Neural-network predictions for materials that may not exist (not first-principles results).

Crystal & Space group & System & Theory & Remark & Result \\
\hline
SSn4Te3 & Pm & - & ML-r²SCAN+rVV10 & - & bulk modulus K 28.1 GPa \\
N10Si7Sr & I-4 & neutral V_Sr center, Sr-rich conditions & ML-r2SCAN meta-GGA & - & defect formation enthalpy ΔH_f 8.19 eV \\
monolayer SnS supported on In(101) & - & - & ML-r²SCAN+rVV10 with HSE06 band edges & this method failed a lab check & barrier height Φ_Bn 0.76 eV \\
Ca2F5HOSr & P3m1 & - & ML-r2SCAN meta-GGA & - & predicted energy gap 5.91 eV \\